Surrogate-model predictions

copper germanium telluride (010) [Imm2] deposited on cesium lead chloride (100) [Pm-3m] by ML-predicted r2SCAN+rVV10 (remark: this method failed a lab check: work of separation) → separation work 0.37 J m-2